To the reader: each result here is what a machine-learned model estimates the named functional would give, not a calculation or measurement. Some random noise has been added.

Method: ML-r2SCAN; property: interfacial segregation energy (energy at the preferred interface site, taking the semiconductor interior as zero); structure: titanium at an interstitial site at the plane of contact between PtGa<sub>2</sub> and Si(111) (remark: an idealized interface); value: -1.57 eV.
As for one bismuth atom in place of a host Mo atom with silicon on the Se sublattice as its nearest neighbour in ML MoSe<sub>2</sub>, the neutral-state binding energy with ML-HSE06 comes out at about 0.7 eV.
According to ML-r2SCAN, the segregation energy (minimum dopant energy over interface sites minus its energy within the semiconductor) for the Mo_i defect at the junction of Nb<sub>2</sub>O<sub>5</sub> and Si(001) (remark: an idealized interface; a learned potential made the glass) equals -0.1 eV.
In the ML-r2SCAN description of beryllium on the Ge sublattice at the interface that Ge(001) forms with La<sub>5</sub>Si<sub>3</sub> (relaxed from COD 1531377) (remark: an idealized interface), the interfacial dopant segregation energy is about -0.7 eV.
The relaxed separation work (lower of the values for leaving the impurity on the film or on the substrate) obtained with ML-r²SCAN+rVV10 for the Al(111)/V-terminated aluminium diboride-structured VB<sub>2</sub>(0001) interface with 11.4 atoms of fluorine per square nanometre (remark: this method has passed no lab check, and failed one on pairs that react) is 0.5 J m⁻².
Evaluating the binding energy E_b (neutral defects, positive = bound) for Zn on Ce's site next to interstitial N in ceria (CeO2) (Fm-3m) with ML-HSE06 gives about 1.86 eV.
When the Ag-F pair (Ag_Ge–F_Ge) in zinc-blende SiGe (F-43m, no. 216, ordered arrangement of the alloy atoms) is treated with ML-HSE06, the binding energy (positive if they attract) (between neutral defects) is 1.6 eV.
Here the relaxed film-substrate work of separation for the Au(111)/rutile-structured SnO<sub>2</sub>(110) interface after the addition of a sheet density of 1.4e15 boron atoms per cm² (remark: this method failed a lab check: a work of adhesion's change between two substrates) is given by ML-r²SCAN+rVV10 as 2.2 J m⁻².
The ML-r2SCAN number for the film-substrate work of separation (including relaxation, with the impurity remaining on the surface where it is more stable) of the Co(0001)/Ti-terminated Mn5Si3-structured Ti<sub>5</sub>Si<sub>3</sub>(0001) junction incorporating sulfur at a dose of 4.2e14 cm^-2 (remark: not checked against measurements) is 2.5 J m⁻².
Our ML-HSE06 estimate of the defect binding energy (pair and separate parts all uncharged, positive means bound) for fluorine occupying one Se site and a single lithium adatom in adjacent positions in the ML MoSe<sub>2</sub> lattice is about 1.0 eV.
Entry for the Fe_i-Ag_Ge complex in Ge: ML-HSE06 binding energy of the complex (neutral pair from neutral constituents, isolated defects minus complex) = about 1.3 eV.
